## hexagonal Fe3RuS8 (No. 174)
ML-r²SCAN+rVV10 results
formation energy from the elements: -0.54 eV atom⁻¹

## trigonal TiNi3Sb4 (No. 164)
ML-r²SCAN+rVV10 results
formation energy from the elements: -0.32 eV atom⁻¹

## monoclinic CsRbNaH3 (No. 11)
ML-r2SCAN results
formation energy from the elements: -0.24 eV atom⁻¹

## tetragonal LaSmSiO5 (No. 139)
ML-r2SCAN results
formation energy from the elements: -3.55 eV atom⁻¹